At the ML-DFT (r2SCAN) level, HfTaMn2Co4 [I-42d] shows a shear modulus of 97 GPa.

According to ML-r2SCAN+rVV10, the (101) facet of RuSi [Cmcm] has a vacuum work function of 5.04 eV.

According to ML-DFT (r2SCAN), Cu3BO6 [Pnma] (remark: without LO-TO splitting) has an ω_max(Γ) of 1058 1/cm.

At the ML-DFT (r2SCAN) level, Hf8LaAl3 [P63mc] shows an ωp of 2.04 eV.

At the ML-r2SCAN+rVV10 with HSE06 band edges level, monolayer GaTe on Re(10-10) (remark: this method failed a lab check) shows an Ec − EF at the interface of 0.86 eV.

At the ML model of a dielectric-dependent hybrid with spin–orbit coupling level, the NaSbO3/Na0.5Ag0.5TaO3 heterojunction, (001) orientation, at the in-plane lattice constant of SrTiO3 (remark: this method failed a lab check) shows a conduction-band edge of Na0.5Ag0.5TaO3 above that of NaSbO3 of 1.40 eV.

At the ML-DFT (r2SCAN) level, the (010) facet of ordered Rb0.5Li0.5GaSCl2 [C2/c] shows an ionization energy of 6.69 eV.

According to ML-DFT (r2SCAN), RbH3 [R3m] has a hole eff. mass of 2.24 mₑ.

According to ML-DFT (r2SCAN), Ag3CuF6 [R-3] has a shear modulus of 12.2 GPa.

At the ML-GW (G₀W₀@r2SCAN) level, MgSiN2 [Pna21] shows an estimated electronic band gap of 6.37 eV.

At the ML-DFT (r2SCAN) level, GdPt2Ge [P63/mmc] shows a shear modulus of 53 GPa.

At the ML-r2SCAN+U level, MnRhZrO5 [Cc] (for T = 300 K) shows a phonon thermal conductivity of the isotopically pure crystal of 6.3 W/mK.

According to ML-DFT (r2SCAN), the (010) facet of NaFeNb2O6 [Pmn21] has a vacuum work function of 3.63 eV.

At the ML-DFT (r2SCAN) level, Ru8Ga4Sn9 [C2/c] shows an E_f of -0.20 eV/atom.

According to ML-r2SCAN+rVV10, monolayer ZrS2 on Au(100) has an unrelaxed interfacial cleavage energy of 0.73 J m-2.

According to an ML model of a dielectric-dependent hybrid with spin–orbit coupling, the LaScO3/PbZrO3 heterojunction, (001) orientation, at the in-plane lattice constant of Ba0.5Pb0.5TiO3 (remark: this method failed a lab check) has a valence-band edge of LaScO3 above that of PbZrO3 of -0.77 eV.